Formula	Symmetry	Method	σ<sub>abs</sub>/V for a small spherical nanoparticle in water at λ = 400–700 nm [μm²/μm³]
Mg7Ni8As28Pd4	I4/mcm	ML-DFT-r2SCAN	12.5
La<sub>6</sub>Sb<sub>13</sub>Ag<sub>4</sub>	#229	ML-DFT-r2SCAN	14.0
Zn<sub>2</sub>SrSi	#59	ML-DFT-r2SCAN	12.6
BTaV2	P63/mmc	ML-r2SCAN+rVV10	10.5
IrNiMo	#44	ML-DFT-r2SCAN	7.20
Ru<sub>7</sub>Ir<sub>21</sub>Sn<sub>2</sub>Ni<sub>6</sub>La<sub>12</sub>	#25	ML-DFT-r2SCAN	12.2
Rh<sub>2</sub>CrSc<sub>3</sub>	#65	ML-DFT-r2SCAN	19.0
Al<sub>8</sub>Ca<sub>3</sub>	#71	ML-DFT-r2SCAN	12.2
AgMgBaGe<sub>2</sub>	#119	ML-DFT-r2SCAN	14.5
Rh<sub>2</sub>NiMg	#123	ML-DFT-r2SCAN	15.5
Zr<sub>4</sub>GeN	#124	ML-DFT-r2SCAN	15.4
Cu<sub>2</sub>WTe<sub>3</sub>	#10	ML-DFT-r2SCAN	9.7
Sc3PtIn3Ge2	P-62m	ML-DFT-r2SCAN	10.5
Sn<sub>12</sub>Rh<sub>4</sub>Y	#204	ML-DFT-r2SCAN	11.0
Fe5Rh2O12	C2/m	ML-DFT-r2SCAN	10.1
Sc<sub>2</sub>Sr<sub>2</sub>Ba<sub>3</sub>	#12	ML-DFT-r2SCAN	40.6
Cu<sub>6</sub>Ru<sub>5</sub>Sn	#71	ML-DFT-r2SCAN	12.1
HfAgMg<sub>2</sub>Sr	#107	ML-DFT-r2SCAN	22.6
CaCu3Si	I4mm	ML-DFT-r2SCAN	25.8
AlPd<sub>4</sub>Sc<sub>2</sub>Y	#166	ML-DFT-r2SCAN	26.5
GaAuMgY	#216	ML-DFT-r2SCAN	16.4
Zn<sub>2</sub>IrAu	#63	ML-DFT-r2SCAN	17.7
La3Pt4Ag4	Immm	ML-DFT-r2SCAN	15.8
Ca2Pd3AuSi4	Cm	ML-DFT-r2SCAN	30.4